Am2BaO5Zn (I4/mcm) by ML-r2SCAN => estimated band gap 0.2 eV
CoRh6Pd (C2/m) by ML-r2SCAN => estimated band gap 0.0 eV
In2NiPd3 (Pmc2_1) by ML-r2SCAN => plasma frequency 3.8 eV
Al7CrGe4Po4 (P-42m), neutral vacancy on the polonium sublattice, under polonium-rich conditions by ML-r2SCAN+rVV10 => formation energy 2.8 eV
Gd3O6Sc (P2_1/m) by ML-r2SCAN => mean lattice thermal conductivity with one isotope of each element at 300 K by the Boltzmann equation in r2SCAN 4 W/(m K)
C18H15N3O4 (P-1) by ML-PBE0 (remark: without LO-TO splitting) => highest zone-center phonon 3274 cm⁻¹
Fm-3m Mg2Ge(111) on R-3m TlBiS2(01-12) by ML-r2SCAN+rVV10 with HSE06 band edges => valence offset (film less substrate) 0.8 eV
amorphous 78.2SnO2·10.3In2O3·4.6Al2O3·6.9ZnO by ML-r2SCAN (remark: a learned potential made the glass) => static dielectric constant 15
La6O14Sr4(10-10) slab (R3) by ML-r2SCAN => surface energy 0.8 J/m²
Ba2CuInS4 (C2) by ML-r2SCAN => mean lattice thermal conductivity with one isotope of each element at 300 K by the Boltzmann equation in r2SCAN 0.8 W/(m K)
Al2CuRh (Fm-3m) by ML-PBEsol => formation energy -0.7 eV per atom
P-3m1 Sc2C(0001) on I4/mmm Sr2TiO4(001) by ML-r2SCAN+rVV10 with HSE06 band edges (remark: this method failed a lab check) => electron barrier -0.1 eV
V2O5(001) covered by K(110) by ML-r2SCAN+rVV10 with HSE06 band edges => electron barrier 0.4 eV
inverse trirutile Cr2MoO6(001) slab by ML-r2SCAN+U => surface energy 1.6 J/m²
ReTcC (P63mc) by ML-r2SCAN => shear modulus 239 GPa
As4BeSi2Zn (P1), vacancy on the beryllium sublattice, at the defect's most favorable μ limit by ML-r2SCAN with HSE06 band edges (remark: further charges may be stable) => formation energy with Fermi level in mid gap 1.1 eV
film of IrTa on HfO2, with 4.5 O/nm² at the interface by ML-r2SCAN (remark: a learned potential made the glass) => unrelaxed work of separation 3.7 J/m²
Co7Mn9(221) slab (Pm-3m) by ML-r2SCAN => surface energy 2.5 J/m²
HfPd3Sc2(010) slab (Cmmm) by ML-r2SCAN => work function 3.6 eV
P21/c Pb2O3(10-1) on P-3m1 CaZn2P2(0001) by ML-r2SCAN+rVV10 with HSE06 band edges => valence offset (film less substrate) -1.5 eV
Si2Tb2O7–GaN interface by ML-r2SCAN with hybrid band edges (remark: a learned potential made the glass; this method failed a lab check; 4f levels left out) => electron barrier 2.8 eV
V2W (P-3m1), (01-11) surface by ML-r2SCAN => surface energy 3.0 J/m²
Ag13BaCa12Zn5 (Pmmm) by ML-r2SCAN => plasma frequency 4.2 eV
amorphous 71.8ZrO2·28.2Bi2O3 by ML-r2SCAN+rVV10 (remark: a learned potential made the glass) => density 6.9 g/cm³
film of Nb4N5 on O-terminated diamond(111) by ML-r2SCAN with HSE06 band edges (remark: this method failed a lab check) => electron barrier 3.5 eV
B2O8SnZn4 (Pc), vacancy on the tin sublattice by ML-r2SCAN+rVV10 with HSE06 band edges (remark: further charges may be stable) => transition level above valence band (0/-1) 1.2 eV
AlBaPd (P4/nmm) by ML-r2SCAN+rVV10 => formation energy -0.6 eV per atom
CdF2(111) grown on AlN(10-10), fit 3 by ML-r2SCAN+rVV10 (remark: this method failed a lab check) => work of separation 2.3 J/m²
Ca2ZnN2(001) grown on AlInAs2(112) [zincblende (110)] by ML-r2SCAN+rVV10 (remark: this method failed a lab check) => work of separation 0.7 J/m²
AlAuOs (P3_112) by ML-HSEsol => formation energy -0.2 eV per atom
AuGa2 on AlGaN2(000-1) by ML-r2SCAN with HSE06 band edges (remark: this method failed a lab check) => electron barrier 2.1 eV
AlGa3Te6 (P-1) by ML-r2SCAN+rVV10 => shear modulus 13 GPa